Properties predicted by machine learning for known or invented materials (not simulated directly)

[ML-DFT-HSE06] Br3Ga3I6TeTl2 (No. 2): predicted band gap = 3.19 eV
[ML-DFT-HSE06] Rb2PoBr4Cl2 (I4/mmm): predicted band gap = 3.18 eV
[ML-DFT-HSE06] Cl4Li2Ni (No. 65): predicted band gap = 4.48 eV
[ML-DFT-HSE06] Fe3O14P3Zn2 (No. 10): predicted band gap = 3.54 eV